Surrogate-model predictions

theta-Al2O3 (C2/m), complex of a gallium atom occupying an aluminum site and germanium replacing an aluminum atom; ML-predicted HSE06; binding energy associated with Ga_Al(0) + Ge_Al(-1) → Ga_Al–Ge_Al(-1) 0.03 eV
monoclinic HfO2 (P21/c), P_Hf-F_i pair; surrogate HSE06; binding energy when E_F lies at the host's own trapped hole's level 0.35 eV
wurtzite GaN, complex of strontium at a gallium site and an extra, interstitial gallium atom; estimated HSE06; energy gain upon Sr_Ga(-1) + Ga_i(+1) → Sr_Ga–Ga_i(0) 0.98 eV
4H-SiC, interstitial Be atom immediately neighbouring substitutional S on the C site; surrogate HSE06; binding energy (positive if they attract) (Fermi level at the conduction band's bottom) 0.77 eV
low quartz (SiO2), first-neighbour pair formed by Ba on the Si sublattice and one N atom in place of a host O atom; ML-HSE06; complex binding energy, Ba_Si(0) + N_O(0) → Ba_Si–N_O(0) 2.79 eV
monoclinic ZrO2, complex of silicon replacing an oxygen atom and a N_i interstitial; surrogate HSE06; pair binding energy for a Fermi level at mid-gap 3.21 eV
HfZrO4 (Pc), one Ge atom in place of a host Zr atom directly beside Zn at a site normally held by Zr, an ordered alloy; surrogate HSE06; binding energy (positive if they attract) (Ge_Zr(-2) + Zn_Zr(-2) → Ge_Zr–Zn_Zr(-4)) -0.16 eV